Neural-network predictions for possibly hypothetical materials (not first-principles results):

Sr<sub>3</sub>PN (space group No. 167) by ML-hybrid DFT (HSE06) → electronic permittivity 6.84
PtBeF<sub>6</sub> (space group No. 148) by ML-hybrid DFT (HSE06) → electronic permittivity 2.59
MgNi2F6 (space group P-31m) by ML-hybrid DFT (HSE06) → electronic permittivity 2.27
potassium tetraselenoantimonate (K<sub>3</sub>SbSe<sub>4</sub>) (space group No. 217) by ML-DFT (r2SCAN) → electronic permittivity by r2SCAN 4.37
Gd2ThO5 (space group Cmcm) by ML-HSE06, on the structure from r2SCAN → electronic permittivity in HSE06 3.59
CaGeSiO<sub>4</sub> (space group No. 62) by ML-DFT (r2SCAN) → electronic permittivity 3.28
GaInLi<sub>2</sub>S<sub>4</sub> (space group No. 82) by ML-DFT (r2SCAN) → electronic permittivity 4.57
C<sub>12</sub>H<sub>17</sub>IO<sub>3</sub> (space group No. 4) by ML-hybrid DFT (HSE06) → electronic permittivity 2.65
SnCs<sub>8</sub>Sb<sub>4</sub> (space group No. 227) by ML-DFT (r2SCAN) → electronic permittivity by r2SCAN 6.08
Cr3TaO7 (space group Cmcm) by ML-r2SCANh → electronic permittivity 5.25
GaLaSr<sub>2</sub>S<sub>5</sub> (space group No. 36) by ML-hybrid DFT (HSE06) → electronic permittivity 5.06
TaTiSnTlO<sub>6</sub> (space group No. 160) by ML-r2SCANh → electronic permittivity 6.02
olivine-type lithium zinc iodide by ML-hybrid DFT (HSE06) → electronic permittivity 3.91
Na6TaNbNi4O12 (space group I-4m2) by ML-hybrid DFT (HSE06) → electronic permittivity 3.86
Ti<sub>7</sub>Zn<sub>2</sub>O<sub>16</sub> (space group No. 148) by ML-hybrid DFT (HSE06) → electronic permittivity 5.52
Ra<sub>2</sub>OSe (space group No. 129) by ML-hybrid DFT (HSE06) → electronic permittivity 4.37
ScCa<sub>2</sub>F<sub>7</sub> (space group No. 14) by ML-hybrid DFT (HSE06) → electronic permittivity 2.26
MgN (space group No. 194) by ML-r2SCAN and r2SCAN+rVV10 → electronic permittivity 4.82
Hf<sub>4</sub>Cd<sub>5</sub>S<sub>13</sub> (space group No. 139) by ML-HSEsol → electronic permittivity 6.55
SiSn<sub>3</sub>Pd<sub>2</sub>S<sub>9</sub> (space group No. 15) by ML-hybrid DFT (HSE06) → electronic permittivity 7.87
orthorhombic perovskite lanthanum vanadite by ML-hybrid DFT (HSE06) → electronic permittivity 5.08
AlCa<sub>3</sub>Na<sub>3</sub>P<sub>4</sub> (space group No. 186) by ML-hybrid DFT (HSE06) → electronic permittivity 6.13
NbPb<sub>3</sub>NaO<sub>6</sub> (space group No. 167) by ML-DFT (r2SCAN) → electronic permittivity 5.49
InPa3O8 (space group R-3m) by ML-DFT (r2SCAN) → electronic permittivity by r2SCAN 5.95
MnMg<sub>2</sub>SiO<sub>5</sub> (space group No. 46) by ML-HSE06, on the structure from r2SCAN+U → electronic permittivity 2.95
Ba3NI3 (space group C2/m) by ML-DFT (r2SCAN) → electronic permittivity by r2SCAN 4.20
C<sub>3</sub>H<sub>6</sub>ON<sub>2</sub> (space group No. 88) by ML-DFT (r2SCAN) → electronic permittivity by r2SCAN 2.48
PdCuBi<sub>2</sub>O<sub>6</sub> (space group No. 14) by ML-HSE06, on the structure from r2SCAN+U → electronic permittivity 8.2
TbAgH<sub>12</sub>C<sub>14</sub>S<sub>10</sub> (space group No. 113) by ML-DFT (r2SCAN) → electronic permittivity by r2SCAN 3.82
AlY<sub>3</sub>P<sub>4</sub> (space group No. 215) by ML-hybrid DFT (HSE06) → electronic permittivity 8.3
Ba<sub>2</sub>Mn<sub>2</sub>O<sub>4</sub>W (space group No. 62) by ML-hybrid DFT (HSE06) → electronic permittivity 6.76
SnMn<sub>2</sub>CuO<sub>6</sub> (space group No. 146) by ML-hybrid DFT (HSE06) → electronic permittivity 8.5